Crystal & Theory & Remark & Result \\
\hline
Pn-3m Cu2O(111) on F-43m CdTe(110), fit 2 & ML-r2SCAN+rVV10 with HSE06 band edges & - & valence-band offset (Cu$_2$O minus CdTe) 0.0 eV \\
tetragonal InGaAs$_2$(100) [zincblende (110)] covered by rhombohedral Ca$_2$Pt$_3$O$_8$(0001) & ML-r2SCAN+rVV10 with HSE06 band edges & - & valence-band offset (Ca$_2$Pt$_3$O$_8$ minus InGaAs$_2$) -0.7 eV \\
P42/mnm GeO2(100) on Cmcm AgCuS(001) & ML-r2SCAN+rVV10 with HSE06 band edges & - & valence-band offset (GeO$_2$ minus AgCuS) -3.3 eV \\
tetragonal NaInS$_2$(110) covered by orthorhombic SiS$_2$(010) & ML-r2SCAN+rVV10 with HSE06 band edges & - & valence-band offset (SiS$_2$ minus NaInS$_2$) -0.7 eV \\
tetragonal ThOTe(001) covered by orthorhombic Nd$_2$S$_3$(101) & ML-r2SCAN+rVV10 with HSE06 band edges & 4f levels left out & valence-band offset (Nd$_2$S$_3$ minus ThOTe) -0.1 eV \\
cubic Si(111) covered by monoclinic Y$_2$SiO$_5$(11$\bar{1}$) & ML-r2SCAN+rVV10 with HSE06 band edges & - & valence-band offset (Y$_2$SiO$_5$ minus Si) -3.9 eV \\
Pna21 MgGeN2(010) on Pnma Sb2S3(100) & ML-r2SCAN+rVV10 with HSE06 band edges & - & valence-band offset (MgGeN$_2$ minus Sb$_2$S$_3$) -1.0 eV \\
tetragonal BaWO$_4$(001) covered by tetragonal ZnSnP$_2$(110) & ML-r2SCAN+rVV10 with HSE06 band edges & - & valence-band offset (ZnSnP$_2$ minus BaWO$_4$) 3.7 eV \\
tetragonal GeO$_2$(100) covered by orthorhombic GeS(100) & ML-r2SCAN+rVV10 with HSE06 band edges & - & valence-band offset (GeS minus GeO$_2$) 3.7 eV \\
λ-LaBO$_3$(101) covered by tetragonal SrHCl(101) & ML-r2SCAN+rVV10 with HSE06 band edges & - & valence-band offset (SrHCl minus LaBO$_3$) 1.0 eV \\
cubic KBr(100) covered by tetragonal Ba$_3$SiO$_5$(112) & ML-r2SCAN+rVV10 with HSE06 band edges & - & valence-band offset (Ba$_3$SiO$_5$ minus KBr) 2.0 eV \\
tetragonal Cu$_2$HgGeS$_4$(001) covered by cubic Rb$_2$S(111) & ML-r2SCAN+rVV10 with HSE06 band edges & - & valence-band offset (Rb$_2$S minus Cu$_2$HgGeS$_4$) -0.2 eV \\